Estimates for ideal, clean interfaces

film of PtSn(10-10) (P63/mmc) on AlF3(10-14) (R-3c) by estimated r2SCAN+rVV10 (remark: this method failed a lab check: work of separation) -> ideal work of separation 0.43 J m-2